Machine-learning estimates, not calculations

Fm-3m BaSe(100) with a Pm-3m NdHg(111) overlayer; ML-r2SCAN+rVV10 (remark: this method failed a lab check: work of separation); work of separation W_sep 0.73 J m-2
Fm-3m Ag(100) with a P6/mmm YCu5(0001) overlayer; ML-r2SCAN+rVV10; work of separation W_sep 2.54 J m-2
Pm-3m HoRh(110) on C2/m TaTe2(20-1); ML-r2SCAN+rVV10; work of separation W_sep 1.52 J m-2
Ia-3 Mg3P2(110) with a P21/m TaSe3(001) overlayer; ML-r2SCAN+rVV10 (remark: this method failed a lab check: work of separation); work of separation W_sep 0.67 J m-2
P-3m1 La2O2S(0001) with a Pm-3n Nb3Pt(111) overlayer; ML-r2SCAN+rVV10 (remark: this method failed a lab check: work of separation); work of separation W_sep 2.65 J m-2
P63/mmc Al5C3N(0001) with an I4/mmm Bi2O2Se(112) overlayer; ML-r2SCAN+rVV10; work of separation W_sep 0.79 J m-2
Pm-3m BaSnO3(100) with a Pm-3m ScF3(110) overlayer; ML-r2SCAN+rVV10; work of separation W_sep 0.9 J m-2
I4/mmm Ba3In2O6(001) with a Pm-3m ThRh3(100) overlayer; ML-r2SCAN+rVV10 (remark: this method failed a lab check: work of separation); work of separation W_sep 2.03 J m-2
C2/c Pd5B2(100) with a Fm-3m Al(100) overlayer; ML-r2SCAN+rVV10; work of separation W_sep 3.64 J m-2
R-3m Pt2Te3(0001) on Fd-3m NdMg2(111); ML-r2SCAN+rVV10; work of separation W_sep 1.75 J m-2
CuAu(101) on Ti-ended Ti2GaC(0001) (211 MAX structure); ML-r2SCAN+rVV10 (remark: this method has passed no lab check, and failed one on pairs that react); work of separation W_sep 4.08 J m-2
Pnma Ba3GeO(010) with a Cmcm La3TaO7(100) overlayer; ML-r2SCAN+rVV10; work of separation W_sep 1.6 J m-2